crystal	space group	system	method	remark	(0/+) donor level below the conduction band [eV]
Mg₂TaN₃	No. 12	S on the N site (SN)	ML-hybrid DFT (HSE06)	further charges may be stable	0.00
Mg₂BrCl₃	No. 166	S on the Cl site (SCl)	ML-hybrid DFT (HSE06)	further charges may be stable	5.34
Zn₂GeSiP₄	No. 82	Ni on the Zn site (NiZn)	ML-r2SCAN with HSE06 band edges	further charges may be stable	1.68
boron arsenide (BAs)	No. 136	As-on-B antisite (AsB)	ML-DD-RSH-CAM	further charges may be stable	0.70
La₃Au₃Bi₄	No. 220	Bi vacancy defect (VBi)	ML-DD-RSH-CAM	further charges may be stable	0.12
Cu₄SnP₁₀	No. 160	Se on the P site (SeP)	ML-hybrid DFT (HSE06)	further charges may be stable	0.01
Ba₂TiSe₄	No. 11	Ti-on-Se antisite (TiSe)	ML-r2SCAN+rVV10 with HSE06 band edges	further charges may be stable	0.88
Li5TaO5	C2/m	Ti on Ta's site	ML-r2SCAN with HSE06 band edges	further charges may be stable	4.51
MoSeO	P63mc	Se on Mo's site	ML-DD-RSH-CAM	further charges may be stable	1.41
Ag₂CdGeSe₄	No. 121	H interstitial (Hᵢ)	ML-r2SCAN+rVV10 with HSE06 band edges	further charges may be stable	0.01
Sr₄As₂O	No. 139	C on the As site (CAs)	ML-hybrid DFT (HSE06)	further charges may be stable	1.33
Mg3CdS4	P-43m	In on Cd's site	ML-hybrid DFT (HSE06)	further charges may be stable	0.30